Estimates, from a fitted model

For each compound: ML-estimated Debye temperature Θ_D [K]; ML-estimated bulk modulus [GPa]
Li2Ti2Sb2O 250 65
LaIrSn4Si2 250 87
EuGdAuS3 220 60
CeAgAl 220 64
Al5Y2 440 78
SrNi3Sb2P2O14 490 119
Ge0.74Sn0.26 300 67
LaGa13 280 69
YGe3 [Pm-3m] 300 76
Ca2LaIrO6 [P21/c] 400 137
Ga2BiAs 240 64
Gd3P4Pt7 230 168
TbSbPd2 [Fm-3m] 200 109
AgGe2P3 340 80
BaFe2Te2O 200 38.4
BaAs5 180 23.2
TmSi2Os 320 163
Mn3GaPd 350 106
Cu2MnSe 230 79
Lu2Te2S7 [Fd-3m] 210 41.0
K2BaSb4 160 20.2
FeBi 200 58
GdZn0.96Ga0.04 230 55
LaSn2.04Pb0.96 170 51